Output of a DFT surrogate for known or invented materials (not simulated directly).

cubic SrTiO3(110) on tetragonal HgI2(001) | ML-r²SCAN+rVV10 with HSE06 band edges | hole barrier from SrTiO3 into HgI2 -0.60 eV
La6In2Cu9Pd3 in #69 | ML-DFT (r2SCAN) | Drude plasma frequency 2.97 eV
amorphous Al2Ti2O7 on GaAs | ML-r²SCAN with hybrid band edges (remark: a learned potential made the glass; this method failed a lab check) | electron injection barrier 1.06 eV
ScCoRh in Pnma, (101) surface | ML-RPBE | E_ads of CO (RPBE) -1.92 eV
a-SiO2–MgO–Ta2O5 (53.6 mol% SiO2, 43.3 mol% MgO, 3.1 mol% Ta2O5) | an ML model of a learned potential | volumetric mass density 2.97 g cm⁻³
a-Al2O3–Sc2O3–Ta2O5 (52 mol% Al2O3, 34 mol% Sc2O3, 14 mol% Ta2O5) | an ML model of a learned potential | volumetric mass density 4.26 g cm⁻³
CsRb3Pa2I10Br2 in #114 | ML-hybrid DFT (HSE06) | high-frequency dielectric constant 3.41
interface of Hg0.375Cd0.625S0.3125Te0.6875 with Hg0.375Cd0.3125Mg0.3125Te, strained to MgTe (001) | ML-HSE06 + SOC (remark: this method failed a lab check) | electron barrier from Hg0.375Cd0.625S0.3125Te0.6875 into Hg0.375Cd0.3125Mg0.3125Te 0.50 eV
LaV3O9 in C2/c | ML-hybrid DFT (HSE06) | predicted bandgap energy 4.32 eV
hexagonal PtSn(10-10)/rock-salt NiO(100) interface | ML-r²SCAN+rVV10 with HSE06 band edges (remark: this method failed a lab check) | φBn 2.55 eV
Lu2Zn6Th2O6S7 in #115 | ML-DFT (r2SCAN) | mean linear CTE at room temperature 7.5 ppm/°C
(010) Mg5Zn35N24 surface in #47 | ML-DFT (r2SCAN) | specific surface energy 0.94 J/m2
Sb3Os3GeAs2 in #189 | ML-DFT (r2SCAN) | K0 164 GPa
a-Y0.9Ca0.1O1.45/Si insulator-semiconductor interface | ML-r²SCAN with hybrid band edges (remark: a learned potential made the glass; this method failed a lab check) | electron injection barrier 1.57 eV
Cs2UO2(P2O7) in Pmmn | ML-r²SCANh | static k value 6.9
La3In on Si(111), with segregated Au | ML-DFT (r2SCAN) | specific interfacial energy -1.04 J/m2